crystal & symmetry & case & theory & remark & IP [eV] \\
\hline
MnRb4Cl6 & P4/mnc & (100) surface & ML-r2SCAN+U+rVV10 & - & 5.53 \\
Mg3Se2S & Cc & (11-3) surface & ML-r2SCAN+rVV10 & - & 6.49 \\
Al2GaP3 & Cc & (110) surface & ML-DFT-r2SCAN & - & 5.87 \\
PdMgO3 & R3c & (11-26) surface & ML-r2SCAN+U & - & 6.17 \\
NaCaBN2 & I-4m2 & (116) surface & ML-r2SCAN+rVV10 & - & 3.06 \\
Zr3O3N2 & Cmc2_1 & (100) surface & ML-DFT-r2SCAN & - & 5.29 \\
ThY2Si12O4 & R-3m & (10-11) surface & ML-DFT-r2SCAN & - & 4.47 \\
MgO & Ibam & (100) surface & ML-DFT-r2SCAN & - & 5.46 \\
CuGeO3 & P21/c & (110) surface & ML-r2SCAN+U & - & 7.06 \\
Ti2NdLiO6 & Pmc2_1 & (010) surface & ML-r2SCAN+rVV10 & 4f levels left out & 6.89 \\
Sb2Te3 & P-3m1 & (0001) surface & ML-r2SCAN+D4 & - & 5.08 \\
SnCs2Br6 & C2/m & (001) surface & ML-r2SCAN+rVV10 & - & 6.62 \\